Learned estimates of DFT results for possibly hypothetical materials (not calculations)

When the SnTa/a-Al2O3 interface is calculated with ML-DFT-r2SCAN (remark: a learned potential made the glass; this method failed a lab check), the effective work function is 4.5 eV.

When IrHf on amorphous HfO2 is calculated with ML-DFT-r2SCAN (remark: a learned potential made the glass; this method failed a lab check), the effective work function is 3.7 eV.

We ran ML-DFT-r2SCAN on SrNb on amorphous Al2O3 (remark: a learned potential made the glass; this method failed a lab check) and found that its effective work function is 3.3 eV.

When the Sb3La/a-HfSiO4 interface is calculated with ML-DFT-r2SCAN (remark: a learned potential made the glass; this method failed a lab check), the effective work function is 4.0 eV.